Estimates from a network trained on simulations for known or invented materials (not simulated directly):

Formula; Functional; Remark; ΦBn [eV]
NiAl(110) in contact with PbO(001); ML-r²SCAN+rVV10 with HSE06 band edges; -; 0.83
hexagonal Pd₂Si(112̄1) contact on orthorhombic AlGaN₂(100) [wurtzite (11-20)]; ML-r²SCAN+rVV10 with HSE06 band edges; this method failed a lab check; 2.06